Formula, Space group, System, Theory, Result
Hg(OH)F, "P212121, orthorhombic", "(011) face, from the bulk band edges", ML-r2SCAN, ionization energy 6.97 eV
Ba2CaIn2P4, C2/m, -, ML-r2SCAN+rVV10, hole mass 0.67 m_e
NaTlNpBr6, "P-31c, trigonal", -, ML-r2SCAN+U+rVV10, hole mass 1.97 m_e
KAg3Zn2, "Cmcm, orthorhombic", (130) face, ML-r2SCAN, surface energy 0.65 J/m2